Mo2RhIr (space group Pmm2) by ML-r2SCAN meta-GGA => predicted Eg 0.00 eV
CoGeS3 (space group Cc) by ML-r2SCAN meta-GGA (remark: without LO-TO splitting) => highest Γ-point phonon frequency 405 cm-1
a-Al0.8La0.2O1.5/4H-SiC gate stack by ML-r2SCAN with hybrid band edges (remark: a learned potential made the glass; this method failed a lab check) => conduction band step from 4H-SiC to Al0.8La0.2O1.5 1.08 eV
GaAs1−xPx (x = 0.3125)/AlxGa1−xAs (x = 0.125) heterostructure, pseudomorphic on InP(001) by ML-HSE06 with spin–orbit coupling (remark: this method failed a lab check) => valence band step from Al0.125Ga0.875As to GaAs0.6875P0.3125 0.02 eV